Formula; Symmetry; Case; Functional; Remark; Result
SrxCa1−xSnO3 (x = 0.5)/AgTaO3 heterostructure, coherently strained to (001)-oriented La0.5Y0.5Ga0.5Sc0.5O3; -; -; an ML model of a dielectric-dependent hybrid with spin–orbit coupling; this method failed a lab check; E_v(Sr0.5Ca0.5SnO3) - E_v(AgTaO3) -1.3 eV
crystalline TiWC2 on amorphous HfO2, interfacial oxygen 2 nm⁻²; -; -; ML-DFT-r2SCAN; a learned potential made the glass; W_sep (unrelaxed) 3.1 J m-2
CsNaAl2Ge2O8; P-1; -; ML-r2SCAN+rVV10; -; E_f -2.5 eV per atom
Ca3Au2Sn4; C2/m, no. 12; -; ML-DFT-r2SCAN; -; bulk modulus B 53 GPa
a-SiO2/a-HfO2 interface with Nb–Yb oxide interlayer (cation ratio 50:50, total cation dose 10.9×10¹⁴ cm⁻²); -; -; ML-DFT-r2SCAN; "a learned potential made the glass; this method failed a lab check; the HfO2 is largely crystalline"; shift in threshold voltage -0.08 V
ML WS2/Ag(110); -; -; ML-r2SCAN+rVV10; -; W_ad (unrelaxed) 0.7 J m-2
In11MoN12; R32, no. 155; (11-23) face; ML-DFT-r2SCAN; -; surface energy γ 1.1 J m-2
ScB2(0001) [P6/mmm]/BiVO4(010) [Pbcn]; -; -; ML-r2SCAN+rVV10 with HSE06 band edges; this method failed a lab check; Schottky barrier to the conduction band 0.3 eV